# Surrogate-model predictions for possibly hypothetical materials (not calculations)

According to ML-r2SCAN+rVV10, Zn3HgSe3S [P-43m] (remark: without LO-TO splitting) has an ω_max(Γ) of 283 cm^-1.
At the ML-r2SCAN+rVV10 level, Ca3Si2BiAs [No. 59] (remark: without LO-TO splitting) shows an ω_max(Γ) of 443 cm^-1.
At the ML-r²SCAN level, Ti3GeO8 [P3m1] (remark: without LO-TO splitting) shows an ω_max(Γ) of 843 cm^-1.
According to ML-r2SCAN+U, Mg2BiMoO6 [No. 146] (remark: without LO-TO splitting) has an ω_max(Γ) of 719 cm^-1.